# Approximate values from a learned model for materials that may not exist (not first-principles results)

1. a-SiO2–Ta2O5 (77.3 mol% SiO2, 22.7 mol% Ta2O5): an ML model of a learned potential specific mass 3.9 g/cc
2. Ba2TaO5 (P-1): ML-r2SCAN ε_inf 3.6
3. YMgIr2Ge2 (P-3m1): ML-r2SCAN E_form -0.7 eV/atom
4. amorphous Si88Sc12 oxide: an ML model of a learned potential specific mass 2.3 g/cc
5. amorphous As33Ge32S35: ML-r2SCAN+rVV10 (remark: a learned potential made the glass) energy of formation -0.1 eV/atom
6. Rb2MnP2S6 (P21/c): ML-r2SCAN+rVV10 G 11 GPa
7. K2Zn3F8 (#12): ML-r2SCAN electronic dielectric permittivity ε_el (r2SCAN meta-GGA) 2.1
8. a-La0.58Sr0.42O0.69N0.4: ML-r2SCAN (remark: a learned potential made the glass) zero-frequency dielectric constant 22
9. Ca2GaGe (#38): ML-r2SCAN bulk modulus 47 GPa
10. YZnAsO (#166), neutral vacant Zn site, Zn-rich: ML-r2SCAN energy of formation 1.1 eV
11. Pd8In (#139): ML-r2SCAN G 46 GPa
12. P6/mmm ThNi2(10-10) on P63/mmc MnTe(10-10): ML-r2SCAN+rVV10 (remark: this method failed a lab check) ideal work of separation (W_sep) 2.3 J m⁻²